NaTlIrF6 [C222] was studied in ML-r2SCAN, without spin-orbit coupling, over all directions, where its mean electron effective mass equals 31 electron masses.
GaAg12P11Se12 [P3] was studied in ML-HSE06, where its estimated band gap equals 1.3 eV.
Within ML-HSE06 with spin–orbit coupling, Al0.875Ga0.125N/In0.3125Al0.6875N on GaN(0001) (remark: this method failed a lab check) is found to have an electron barrier from the first layer into the second of -1.3 eV.
Within ML-r2SCAN+rVV10, In2MgGeP4 [P3121] is found to have a bulk modulus of 69 GPa.
Within an ML model of the study of a defect (r2SCAN, against HSE06's band edges), a fluorine-on-aluminum substitution in aluminum tantalate [Pbcn] (remark: further charges may be stable) is found to have a defect's formation energy in mid-gap, under the growth that favours it of 4.3 eV.
Within ML-r2SCAN+rVV10, a-Al0.52Sc0.48O1.5 (remark: a learned potential made the glass) is found to have a density of 3.5 g/cm³.
CuCr6F2 [P-1] was studied in ML-r2SCAN+rVV10 (remark: without LO-TO splitting), where its highest zone-center phonon frequency equals 405 cm⁻¹.
S migration by the vacancy mechanism in Cs2S [Fm-3m] (charge: 2, path: the easiest) was studied in ML-r2SCAN+rVV10 on a learned potential's paths, where its migration barrier equals 1.1 eV.